ML-r²SCAN gives the (110) surface of Y3Ta2V4Ge7C4 (space group P4/mmm) a surface energy γ of 1.56 J/m².